ML estimates for real and hypothetical materials

Calculations on a selenium vacancy defect (VSe) in TlCrGeSeS3 (P-1, no. 2) with ML-HSE06 hybrid DFT (remark: further charges may be stable) yield an acceptor ionization energy (-1/0) of 1.5 eV. Calculations on Li on Sr's site in Sr2DyNbO6 (P21/c) with ML-r2SCAN with HSE06 band edges (remark: further charges may be stable; 4f levels left out) yield an acceptor ionization energy (-1/0) of 1.1 eV. With ML-HSE06 hybrid DFT, we obtain for a sodium vacancy defect (VNa) in Na6HgB2Se6S5 (P21/m, no. 11) (remark: further charges may be stable) an acceptor ionization energy (-1/0) of 0.4 eV. With ML-r2SCAN with HSE06 band edges, we obtain for a sodium vacancy defect (VNa) in Na3Ge(OH)S3·H2O (P-1, no. 2) (remark: further charges may be stable) an acceptor ionization energy (-1/0) of 1.1 eV. Calculations on selenium incorporated on the oxygen sublattice (SeO) in CaZn3(CO3)4 (R32, no. 155) with ML-HSE06 hybrid DFT (remark: further charges may be stable) yield an acceptor ionization energy (-1/0) of 4.9 eV. Calculations on nitrogen incorporated on the tellurium sublattice (NTe) in AgZn2AlTe4 (I-42m, no. 121) with ML-r2SCAN+rVV10 with HSE06 band edges (remark: further charges may be stable) yield an acceptor ionization energy (-1/0) of 0.0 eV. Calculations on manganese incorporated on the rhodium sublattice (MnRh) in ZnRh2Se4 (Fd-3m, no. 227) with ML-r2SCAN with HSE06 band edges (remark: further charges may be stable) yield an acceptor ionization energy (-1/0) of 0.8 eV. Calculations on a silver-on-barium antisite defect (AgBa) in BaYAgS3 (Cmcm, no. 63) with ML-HSE06 hybrid DFT (remark: further charges may be stable) yield an acceptor ionization energy (-1/0) of 0.1 eV. Calculations on Al on Be's site in Be2SnGeAs4 (I-4) with ML-HSE06 hybrid DFT (remark: further charges may be stable) yield an acceptor ionization energy (-1/0) of 1.4 eV. Calculations on interstitial phosphorus (P_i) in Al27P26N (P1, no. 1) with ML-HSE06 hybrid DFT (remark: further charges may be stable) yield an acceptor ionization energy (-1/0) of 1.4 eV. Calculations on a barium-on-sulfur antisite defect (BaS) in Ba3TeS2 (P-3m1, no. 164) with ML-DD-RSH-CAM (remark: further charges may be stable) yield an acceptor ionization energy (-1/0) of 2.9 eV. Calculations on nitrogen incorporated on the oxygen sublattice (NO) in AlOF (P4/nmm, no. 129) with ML-HSE06 hybrid DFT (remark: further charges may be stable) yield an acceptor ionization energy (-1/0) of 3.0 eV.